A fitted model's guesses for real and hypothetical materials (not simulated directly)

At the ML-HSE06 + SOC level, In0.5Ga0.5As0.8125P0.1875/AlAs0.6875Sb0.3125 on AlAs0.375Sb0.625(001) (remark: this method failed a lab check) shows a hole barrier from In₀.₅Ga₀.₅As₀.₈₁₂₅P₀.₁₈₇₅ into AlAs₀.₆₈₇₅Sb₀.₃₁₂₅ of 0.11 eV.